# Properties predicted by machine learning for materials that may not exist

ML-r²SCAN predicts that beta-calcium tetraborate has an ε$_∞$ (r2SCAN) of 3.02. ML-r²SCAN+U gives ZnFe$_{16}$Si$_7$Se$_4$O$_{47}$ (No. 38) a formation energy per atom of -1.90 eV atom⁻¹. ML-r²SCAN gives Hf$_2$Nb$_3$Mg$_2$N$_4$ (No. 164) a formation energy per atom of -1.18 eV atom⁻¹. ML-r²SCAN predicts that the (10-12) surface of Fe2Co (P-3m1) has a surface energy γ of 2.76 J/m2. ML-GGA-PBEsol predicts that the (0001) surface of Zr$_6$Cr$_5$Si$_3$Ni$_3$ (No. 160) has an E$_{vac}$ − E$_F$ of 3.44 eV. ML-r²SCAN+rVV10 gives Pca21 ZrO2(210) on R-3m Bi2Te3(0001) (remark: this method failed a lab check) a separation work of 0.40 J/m2. ML-r²SCAN gives a MnRu/alumina stack (remark: a learned potential made the glass) a rigid work of separation of 1.65 J/m2. ML-r²SCAN gives a HfW/hafnium oxide stack (remark: a learned potential made the glass; this method failed a lab check) an effective work function of 3.55 eV.